Surrogate-model predictions

With surrogate HSE06, we obtain for a pair made of substitutional Nb on the Si site and substitutional Al on the Si site in 4H-SiC an E_b (energy released on pairing) for Fermi level at the valence band maximum of 0.42 eV. Calculations on a pair made of substitutional S on the O site and substitutional Re on the Hf site in monoclinic HfO₂ (space group #14) with surrogate HSE06 yield an E_b (energy released on pairing) for Re_Hf³⁺ + S_O²⁺ ⇌ (Re_Hf–S_O)⁵⁺ of -0.97 eV.